Calculated results with some random noise added

β-gallia, Li-C pair (LiGa–CO) by approximate HSE06 hybrid DFT (remark: C_O–Li_Ga(+4) has rearranged away from the named sites) → binding energy (positive if they attract) (C_O(+4) + Li_Ga(0) → C_O–Li_Ga(+4)) 7.15 eV